Rh$_{2}$Ge$_{3}$S$_{3}$ [R-3] was studied in ML-r2SCAN, where its energy separation between the two highest valence bands equals 0.889 eV.
K$_{4}$TiO$_{4}$ [P-1] was studied in ML-r2SCAN, where its energy separation between the two highest valence bands equals 0.001 eV.
Within ML-r2SCAN, CaHf$_{2}$O$_{5}$ [Pbam] is found to have an energy separation between the two highest valence bands of 0.006 eV.
Within ML-r2SCAN+rVV10, LuBiO3 [R3c] is found to have an energy separation between the two highest valence bands of 0.062 eV.